Estimated by a model fitted to DFT

SiC in F-43m, interstitial As atoms in charge state 0, 3C | ML-predicted HSE06 | migration barrier 1.79 eV
ZnSe, Fe on interstitial sites in charge state +1, zinc-blende | surrogate HSE06 | rate-limiting migration barrier 0.38 eV